Surrogate-model predictions

{"formula": "C", "sg": "Fd-3m", "case": "substitutional Al neighboring interstitial O", "xc": "ML-predicted HSE", "binding energy (neutral defects, isolated defects minus complex) [eV]": 2.07}
{"formula": "monoclinic HfO2", "sg": "P21/c", "case": "W on Hf's site next to interstitial Li", "xc": "surrogate HSE", "remark": "shallow levels aren't counted", "trap level Et − Ev (3−/2−) [eV]": 5.55}
{"formula": "HfZrO4", "sg": "Pc", "case": "Ge substitutional on Hf neighboring a vacancy on the Hf sublattice, chemically ordered alloy", "xc": "ML-HSE", "binding energy (neutral defects, isolated defects minus complex) [eV]": 0.73}
{"formula": "InGaZnO4", "sg": "P2/m", "case": "Hf substitutional on Ga neighboring a Na substitutional on Zn, chemically ordered alloy", "xc": "ML-HSE", "binding energy (Fermi level at the valence band maximum, isolated defects minus complex) [eV]": 0.05}
{"formula": "rutile SnO2", "sg": "P42/mnm", "case": "interstitial Mn neighboring interstitial N", "xc": "ML-HSE", "remark": "shallow levels aren't counted", "trap level Et − Ev (2+/3+) [eV]": 0.99}
{"formula": "3C-SiC", "sg": "F-43m", "case": "As on Si's site next to S on C's site", "xc": "surrogate HSE", "binding energy (Fermi level at the conduction band minimum, isolated defects minus complex) [eV]": -0.1}
{"formula": "α-Al2O3", "sg": "R-3c", "case": "C on Al's site next to In on Al's site", "xc": "estimated HSE", "binding energy (C(Al)^- + In(Al)^0 ⇌ (C(Al)-In(Al))^-, isolated defects minus complex) [eV]": 0.55}
{"formula": "GaAs", "case": "Ta interstitial migration, q=+2", "xc": "ML-predicted r²SCAN", "migration barrier [eV]": 1.84}
{"formula": "alpha-quartz GeO2", "sg": "P3121", "case": "Mo on Ge's site next to S on O's site", "xc": "surrogate HSE", "binding energy (Mo(Ge)^2+ + S(O)^0 ⇌ (Mo(Ge)-S(O))^2+, isolated defects minus complex) [eV]": 0.37}
{"formula": "beta-Ga2O3", "sg": "C2/m", "case": "Zn on Ga's site next to interstitial O", "xc": "ML-HSE", "binding energy (Zn(Ga)^- + O(i)^+ ⇌ (Zn(Ga)-O(i))^0, isolated defects minus complex) [eV]": 0.82}
{"formula": "Si", "case": "C interstitial migration, q=+2", "xc": "surrogate r²SCAN", "migration barrier [eV]": 0.78}
{"formula": "CdTe", "case": "Ti interstitial migration, q=+2", "xc": "estimated HSE", "migration barrier [eV]": 1.05}
{"formula": "MgO", "sg": "Fm-3m", "case": "P migration by the interstitial mechanism, rock-salt, charge +5", "xc": "estimated HSE", "migration barrier [eV]": 3.17}
{"formula": "monoclinic ZrO2", "sg": "P21/c", "case": "Ca on Zr's site next to Na on Zr's site", "xc": "surrogate HSE", "binding energy (Ca(Zr)^2- + Na(Zr)^3- ⇌ (Ca(Zr)-Na(Zr))^5-, isolated defects minus complex) [eV]": -0.97}
{"formula": "bixbyite In2O3", "sg": "Ia-3", "case": "Pd interstitial migration, q=+1", "xc": "ML-r²SCAN", "migration barrier [eV]": 0.54}
{"formula": "C-type Sc2O3", "case": "Ba substitutional on Sc neighboring a Te substitutional on O", "xc": "estimated HSE", "binding energy (Fermi level in the middle of the gap, isolated defects minus complex) [eV]": 0.61}
{"formula": "zinc-blende SiGe", "sg": "F-43m", "case": "As on Ge's site next to S on Ge's site, an ordered alloy", "xc": "ML-estimated HSE", "binding energy (As(Ge)^+ + S(Ge)^0 ⇌ (As(Ge)-S(Ge))^+, isolated defects minus complex) [eV]": 0.37}
{"formula": "sinoite (Si2N2O)", "case": "F substitutional on O neighboring a Zr substitutional on Si", "xc": "surrogate HSE", "remark": "shallow levels aren't counted", "trap level Et − Ev (−/+) [eV]": 3.76}
{"formula": "alpha-quartz SiO2", "case": "F substitutional on O neighboring interstitial Na", "xc": "surrogate HSE", "remark": "shallow levels aren't counted", "trap level Et − Ev (2−/0) [eV]": 7.59}
{"formula": "bulk 2H-WS2", "sg": "P63/mmc", "case": "Ga interstitial migration, q=+3", "xc": "ML-predicted r²SCAN", "migration barrier [eV]": 1.3}
{"formula": "AlN", "case": "I substitutional on N neighboring a native N interstitial", "xc": "ML-predicted HSE", "remark": "shallow levels aren't counted", "trap level Et − Ev (3−/−) [eV]": 5.47}
{"formula": "bulk 2H-WSe2", "sg": "P63/mmc", "case": "Ge interstitial migration, q=+2", "xc": "ML-estimated r²SCAN", "migration barrier [eV]": 1.43}
{"formula": "h-BN", "sg": "P63/mmc", "case": "Ga substitutional on B neighboring a Sr substitutional on B", "xc": "ML-predicted HSE", "binding energy (neutral defects, isolated defects minus complex) [eV]": 0.77}
{"formula": "GaN", "case": "As substitutional on N neighboring interstitial Co", "xc": "estimated HSE", "binding energy (Fermi level at the valence band maximum, isolated defects minus complex) [eV]": 0.2}
{"formula": "InP", "case": "Sn substitutional on In neighboring interstitial K", "xc": "ML-estimated HSE", "binding energy (neutral defects, isolated defects minus complex) [eV]": -0.28}
{"formula": "cubic ZnS", "case": "Zr substitutional on Zn neighboring interstitial H", "xc": "surrogate HSE", "binding energy (Zr(Zn)^2+ + H(i)^+ ⇌ (Zr(Zn)-H(i))^3+, isolated defects minus complex) [eV]": -0.75}
{"formula": "CaF2", "sg": "Fm-3m", "case": "Be on Ca's site next to F on Ca's site", "xc": "estimated HSE", "binding energy (Be(Ca)^0 + F(Ca)^2- ⇌ (Be(Ca)-F(Ca))^2-, isolated defects minus complex) [eV]": 0.87}
{"formula": "HfSiO4", "sg": "I41/amd", "case": "N on O's site next to interstitial Be", "xc": "surrogate HSE", "binding energy (Fermi level at the valence band maximum, isolated defects minus complex) [eV]": -2.47}
{"formula": "ZnO", "case": "Ba substitutional on Zn neighboring a Si substitutional on Zn", "xc": "ML-estimated HSE", "binding energy (Ba(Zn)^0 + Si(Zn)^2+ ⇌ (Ba(Zn)-Si(Zn))^2+, isolated defects minus complex) [eV]": 0.23}
{"formula": "rhombohedral perovskite LaAlO3", "case": "Ag substitutional on La neighboring a N substitutional on O", "xc": "estimated HSE", "binding energy (neutral defects, isolated defects minus complex) [eV]": 1.65}
{"formula": "β-Si3N4", "case": "C substitutional on N neighboring a Ga substitutional on N", "xc": "estimated HSE", "remark": "shallow levels aren't counted", "trap level Et − Ev (2+/3+) [eV]": 0.54}
{"formula": "hexagonal La2O3", "sg": "P-3m1", "case": "C interstitial migration, q=0", "xc": "ML-r²SCAN", "migration barrier [eV]": 1.64}